Estimated by a model fitted to DFT

3C-SiC (F-43m), complex of an interstitial manganese atom and an interstitial lithium atom (Mn(i)–Li(i)) | ML-hybrid DFT (HSE06) | pair binding energy (Li(i)[+] + Mn(i)[0] + e⁻ -> (Li(i)–Mn(i))[0], energy released on pairing): 0.45 eV
ZrO2 (zirconium oxide) (P42/nmc), migration of the Al(Zr)–V(Zr) pair, tetragonal, 5- charge state | ML-estimated hybrid DFT (HSE06) | migration barrier: 2.59 eV